K3AlSe3 [P21/c] | ML-r²SCAN+rVV10 | modulus of elasticity in shear 8.5 GPa
Mn4TaAl3 [P4/mmm] | ML-r²SCAN | modulus of elasticity in shear 71 GPa
K6YSbS2I8 [Pnma] | ML-r²SCAN+rVV10 | modulus of elasticity in shear 8.2 GPa
SrSbBi [P4/nmm] | ML-r²SCAN+rVV10 | modulus of elasticity in shear 18.8 GPa
CoPt4Cu [P4/mmm] | ML-r²SCAN | modulus of elasticity in shear 88 GPa
Co(OH)Cl [P63mc] | ML-r²SCAN+U+rVV10 | modulus of elasticity in shear 20.6 GPa
Mn5Ga3 [R3m] | ML-r²SCAN | modulus of elasticity in shear 47.6 GPa
Ac2B15 [R-3m] | ML-r²SCAN | modulus of elasticity in shear 147 GPa
Cs4TiFeO5 [Cmcm] | ML-r²SCAN+U | modulus of elasticity in shear 13.2 GPa
Ta2Al3Ni [R-3m] | ML-r²SCAN | modulus of elasticity in shear 129 GPa
Pb15TaO16 [Im-3m] | ML-r²SCAN | modulus of elasticity in shear 23.0 GPa
Al6Co6Cu6Ni5Pd9 [P-4m2] | ML-r²SCAN | modulus of elasticity in shear 67 GPa